# Values estimated by a neural network for materials that may not exist (not calculations)

* Mo2S3/InGaP2(001): ML-r2SCAN interface energy 0.50 J/m²
* FeCo2Al/CdS(000-1): ML-r2SCAN interface energy 1.41 J/m²
* NiZn on BP(110): ML-r2SCAN interface energy 1.61 J/m²
* LaPd5/AlSb(110): ML-r2SCAN interface energy -0.62 J/m²
* HfSi on GaN(000-1): ML-r2SCAN interface energy 0.47 J/m²
* NbNi3/AlP(001): ML-r2SCAN interface energy 0.84 J/m²
* Sn4As3/InAlP2(110): ML-r2SCAN interface energy 0.55 J/m²
* TaIr/ZnS(001): ML-r2SCAN interface energy 1.25 J/m²
* VSb2 on GaN(0001): ML-r2SCAN interface energy 1.38 J/m²
* MoSi2 on CdSe(000-1): ML-r2SCAN interface energy 1.83 J/m²
* Mo on BeTe(001): ML-r2SCAN interface energy 1.76 J/m²
* ErZn12/6H-SiC(0001): ML-r2SCAN interface energy 1.88 J/m²
* CoP/AlGaN2(10-10): ML-r2SCAN interface energy 1.90 J/m²
* Hf5Si3 on BP(001): ML-r2SCAN interface energy 1.12 J/m²
* Ta5Si3 on AlGaAs2(001): ML-r2SCAN interface energy 1.41 J/m²
* MoNi4/GaN(0001): ML-r2SCAN interface energy 2.07 J/m²